Approximate values from a learned model for materials that may not exist.

## Gd2GeBr2 (P-3m1)
ML-r2SCAN+rVV10 results
predicted E_gap: 0.32 eV

## Na₂ScAcTe₄ (P2/m)
ML-r2SCAN+rVV10 results
predicted E_gap: 1.34 eV

## YRu (Pm3̄m)
ML-r2SCAN results
predicted E_gap: 0.00 eV

## Rb₃SiF₇ (P4/mbm)
ML-r2SCAN results
predicted E_gap: 6.73 eV

## Ag₉SnTeSe₆ (R3)
ML-r2SCAN+rVV10 results
predicted E_gap: 0.00 eV

## CoBr3 (P63/mcm)
ML-r2SCAN+rVV10 results
predicted E_gap: 0.49 eV

## InGa₃ (P6₃/mmc)
ML-r2SCAN results
predicted E_gap: 0.00 eV

## Ba₈Pt₃P (R3̄m)
ML-r2SCAN+rVV10 results
predicted E_gap: 0.00 eV

## Sc₈In₃S₁₃ (P1̄)
ML-r2SCAN+rVV10 results
predicted E_gap: 0.10 eV

## Cd₂FeGe₂ (C2/m)
ML-r2SCAN results
predicted E_gap: 0.00 eV

## Na₂CaHgSb₂ (Pmc2₁)
ML-r2SCAN+rVV10 results
predicted E_gap: 0.22 eV

## Ca₂La₂OsN₄ (P1)
ML-r2SCAN results
predicted E_gap: 0.00 eV